Estimated by a model fitted to DFT

surrogate HSE06 run on monoclinic ordered Hf0.5Zr0.5O2 [Pc, No. 7], complex of a Co interstitial defect and Zr-site Zn (Co_{i}–Zn_{Zr}), ordered alloy finished: binding energy (positive if they attract) (between neutral defects) = 6.26 eV
ML-HSE06 run on monoclinic InGaZnO4 (IGZO) [P2/m, No. 10], complex of O-site Te and Zn-site Ba (Te_{O}–Ba_{Zn}), ordered alloy finished: binding energy (positive if they attract) (Ba_Zn(0) + Te_O(+4) → Ba_Zn–Te_O(+4)) = 1.06 eV
surrogate HSE06 run on Si (silicon), complex of a Fe interstitial defect and a C interstitial defect (Fe_{i}–C_{i}) finished: binding energy (positive if they attract) (C_i(0) + Fe_i(0) → C_i–Fe_i(0)) = 1.5 eV
ML-estimated HSE06 run on MgO (magnesium oxide), complex of a Co interstitial defect and Mg-site Ga (Co_{i}–Ga_{Mg}) finished: binding energy (positive if they attract) (Fermi level at the valence band's top) = -1.12 eV